Learned estimates of DFT results for materials that may not exist (not simulated directly):

RbBa₂AsI₂ [C2/c] | ML-r²SCAN | estimated VBM–CBM gap: 1.52 eV
orthorhombic PtGe₂(101) deposited on cubic BP(110) | ML-r2SCAN+rVV10 with HSE06 band edges (remark: this method failed a lab check) | n-type barrier height: 1.39 eV